CdGeSe2 (space group R-3m, rhombohedral) by ML-r2SCAN+rVV10 -> formation energy -0.40 eV per atom
Si6As13B81 glass by ML-r2SCAN+rVV10 (remark: a learned potential made the glass) -> formation energy 0.06 eV/atom
SbSe2Y4 (space group Cmcm, orthorhombic) by ML-DFT (r2SCAN) -> shear modulus 33.3 GPa
BeGaInTe4 (space group I-4, tetragonal) by ML-DFT (r2SCAN) -> mean lattice thermal conductivity with one isotope of each element at 300 K by the Boltzmann equation in r2SCAN 5.3 W/(m K)